Surrogate-model predictions

Ta₅Si₃(101) [I4/mcm]/AgScO₂(0001) [R-3m] interface / ML-predicted r2SCAN+rVV10 (remark: this method failed a lab check: work of separation) / work of separation W_sep 3.3 J/m²
CoSi₂(110) [Fm-3m]/BAsO₄(100) [I-4] interface / ML-predicted r2SCAN+rVV10 (remark: this method failed a lab check: work of separation) / work of separation W_sep 1.09 J/m²
P42/mnm RuO2(100) on Pnma Rb2ZnCl4(010) / ML-predicted r2SCAN+rVV10 (remark: this method failed a lab check: work of separation) / work of separation W_sep 0.57 J/m²
BiO₂(100) [C2/c]/Rb₂Se(110) [Fm-3m] interface / ML-predicted r2SCAN+rVV10 / work of separation W_sep 0.92 J/m²
RbErO₂(10-14) [R-3m]/ThO₂(111) [Fm-3m] interface / ML-predicted r2SCAN+rVV10 / work of separation W_sep 0.93 J/m²
NdBO₃(101) [Pnma]/HfZrO₄(001) [P2₁] [ferroelectric hafnia (100)] interface / ML-predicted r2SCAN+rVV10 / work of separation W_sep 1.67 J/m²
Fddd TiSi2(001) on P-3m1 TiSe2(0001) / ML-predicted r2SCAN+rVV10 / work of separation W_sep 0.99 J/m²
interface between Cd(0001) and HfSiO₄(100) / ML-predicted r2SCAN+rVV10 (remark: this method failed a lab check: a work of adhesion's change between two substrates) / work of separation W_sep 0.49 J/m²
NbSe₂(0001) [P6₃/mmc]/Zr₅Te₆(10-10) [P-3m1] interface / ML-predicted r2SCAN+rVV10 / work of separation W_sep 0.49 J/m²
ZrH₂(101) [I4/mmm]/Ga(001) [Cmce] interface / ML-predicted r2SCAN+rVV10 / work of separation W_sep 1.81 J/m²
SrNb₄O₆(001) [P4/mmm]/SrHfO₃(010) [Pnma] interface / ML-predicted r2SCAN+rVV10 (remark: this method failed a lab check: work of separation) / work of separation W_sep 2.93 J/m²
C2/c Nb2O5(100) on Cmcm SnSe(111) / ML-predicted r2SCAN+rVV10 / work of separation W_sep 0.57 J/m²